{"compound": "Mg11BeSi12As24(001) surface", "space_group": "P1, no. 1", "method": "ML-r²SCAN+rVV10", "surface formation energy [J m-2]": 0.91}
{"compound": "SrCaBe4Al4N8", "space_group": "Pmma", "system": "(100) surface", "method": "ML-DFT (r2SCAN)", "surface formation energy [J m-2]": 1.63}
{"compound": "Ta4NbRu(112) surface", "space_group": "P4/mmm, no. 123", "method": "ML-DFT (r2SCAN)", "surface formation energy [J m-2]": 2.83}
{"compound": "Mo2Ni21Ru6", "space_group": "Fm-3m", "system": "(111) surface", "method": "ML-DFT (r2SCAN)", "surface formation energy [J m-2]": 2.24}
{"compound": "MnGa2Se2S2(20-1) surface", "space_group": "C2, no. 5", "method": "ML-DFT (r2SCAN)", "surface formation energy [J m-2]": 0.54}
{"compound": "ZrNi3Ru4(001) surface", "space_group": "P4/mmm, no. 123", "method": "ML-DFT (r2SCAN)", "surface formation energy [J m-2]": 2.40}
{"compound": "TiSi2N4(110) surface", "space_group": "P2_1/m, no. 11", "method": "ML-DFT (r2SCAN)", "surface formation energy [J m-2]": 1.77}
{"compound": "La3Pt2Cu(101) surface", "space_group": "Pnma, no. 62", "method": "ML-r²SCAN+rVV10", "surface formation energy [J m-2]": 1.03}
{"compound": "Mg2Mo3(103) surface", "space_group": "I4/mmm, no. 139", "method": "ML-r²SCAN+rVV10", "surface formation energy [J m-2]": 1.96}
{"compound": "CoPuF6(3-2-12) surface", "space_group": "R-3, no. 148", "method": "ML-r²SCAN+U", "surface formation energy [J m-2]": 0.45}
{"compound": "Y3AgC(021) surface", "space_group": "Pnma, no. 62", "method": "ML-DFT (r2SCAN)", "surface formation energy [J m-2]": 1.20}
{"compound": "V6Mo5Mn", "space_group": "Immm", "system": "(105) surface", "method": "ML-DFT (r2SCAN)", "surface formation energy [J m-2]": 2.94}
{"compound": "KCoN(111) surface", "space_group": "P4/mmm, no. 123", "method": "ML-DFT (r2SCAN)", "surface formation energy [J m-2]": 0.39}
{"compound": "Ti3Au25In4(100) surface", "space_group": "Pm-3m, no. 221", "method": "ML-DFT (r2SCAN)", "surface formation energy [J m-2]": 0.96}
{"compound": "V3SiO6F6(111) surface", "space_group": "Im-3m, no. 229", "method": "ML-DFT (r2SCAN)", "surface formation energy [J m-2]": 0.45}
{"compound": "MgFeAl2(311) surface", "space_group": "Fm-3m, no. 225", "method": "ML-DFT (r2SCAN)", "surface formation energy [J m-2]": 0.96}